# A fitted model's guesses for real and hypothetical materials

When the a-ZrO₂–Ag₃Rh interface is calculated with ML-r²SCAN (remark: a learned potential made the glass), the W_sep (unrelaxed) is 0.60 J/m².